Values estimated by a neural network for possibly hypothetical materials (not simulated directly)

We ran ML-r²SCAN on amorphous 23.5Y2O3-33.6SiO2-32.2ZrO2-10.7Al2O3 (mol%) (remark: a learned potential made the glass) and found that its total dielectric constant (electronic + ionic) is 13.9.
We ran ML-r²SCAN on amorphous 46.7CaO-31.1SiO2-11.1Na2O-11.1MgO (mol%) (remark: a learned potential made the glass) and found that its total dielectric constant (electronic + ionic) is 9.6.
When a-Si0.6Y0.4O0.72N0.72 is calculated with ML-r²SCAN (remark: a learned potential made the glass), the total dielectric constant (electronic + ionic) is 12.8.
When amorphous Y55Zr34Hf11 oxide is calculated with ML-r²SCAN (remark: a learned potential made the glass), the total dielectric constant (electronic + ionic) is 20.7.
When amorphous 40.8ZnO-31.8SnO2-14.6In2O3-12.7Ta2O5 (mol%) is calculated with ML-r²SCAN (remark: a learned potential made the glass), the total dielectric constant (electronic + ionic) is 16.4.
When amorphous Y38Ca36Hf26 oxide is calculated with ML-r²SCAN (remark: a learned potential made the glass), the total dielectric constant (electronic + ionic) is 16.9.
We ran ML-r²SCAN on a-Si47B31N22 (2.213 g/cc) (remark: a learned potential made the glass) and found that its total dielectric constant (electronic + ionic) is 15.1.
We ran ML-r²SCAN on amorphous 37In2O3-52.1SnO2-11ZnO (mol%) (remark: a learned potential made the glass) and found that its total dielectric constant (electronic + ionic) is 15.6.